Estimated by a model fitted to DFT

| Compound | Functional | Remark | Work of separation [J/m²] |
|---|---|---|---|
| hexagonal Nb₂GaC(0001)/FeB-type ZrGe(010) interface | estimated r²SCAN+rVV10 | - | 3.83 |
| rhombohedral RbSmSe₂(101̄1)/trigonal CaZn₂As₂(101̄1) interface | estimated r²SCAN+rVV10 | - | 0.51 |
| Pm-3n Nb3Pt(100) on R-3c LaAlO3(11-20) | estimated r²SCAN+rVV10 | this method failed a lab check: work of separation | 2.08 |
| Ti(0001) on La2SiO5(−101) (X1 oxyorthosilicate structure) | estimated r²SCAN+rVV10 | this method failed a lab check: a work of adhesion's change between two substrates | 1.74 |